ML estimates for known or invented materials:

[ML-r²SCAN+rVV10] CsGa3Zr3Se3 (space group #71): B_0 = 58 GPa
[ML-PBEsol] TbCoSi (space group P4/nmm): B_0 = 95 GPa
[ML-PBEsol] MnW3P4 (space group #6): B_0 = 217 GPa
[ML-r2SCAN] Ni5Pd2W2Au15 (space group P63mc): B_0 = 174 GPa
[ML-r²SCAN+rVV10] K4CdO3 (space group #119): B_0 = 37.7 GPa
[ML-r2SCAN] K2Mn3Te4 (space group P42/nmc): B_0 = 20.7 GPa
[ML-r2SCAN] LuPO3 (space group #148): B_0 = 67 GPa
[ML-r2SCAN] Sr3YNi4 (space group #25): B_0 = 38.9 GPa
[ML-r²SCAN+rVV10] KGe2SbTe4 (space group #45): B_0 = 27.1 GPa
[ML-r2SCAN] NaSi3Os2O9 (space group P63/mmc): B_0 = 110 GPa
[ML-r2SCAN] La6Al6ZnIn3Ag3 (space group P3m1): B_0 = 64 GPa
[ML-r2SCAN] Ta6NbW3 (space group #11): B_0 = 228 GPa